CdSO2F2 [P2/c] by ML-r2SCAN → E$_{form}$ -1.71 eV per atom
Au(111)/trigonal Pr$_2$O$_3$(01$\bar{1}$1) by ML-r²SCAN+rVV10 (remark: this method failed a lab check) → work of separation (WoS) 0.92 J m-2
InAs/Zn$_{0.25}$Cd$_{0.75}$Te heterojunction on a (001) CdTe substrate by ML-HSE06 + SOC (remark: this method failed a lab check) → electron barrier from InAs into Zn$_{0.25}$Cd$_{0.75}$Te 1.19 eV
Y$_{10}$Mn$_3$Fe$_5$Ir$_2$ [Immm, orthorhombic] by ML-r2SCAN → plasma energy ħω_p (r2SCAN) 1.78 eV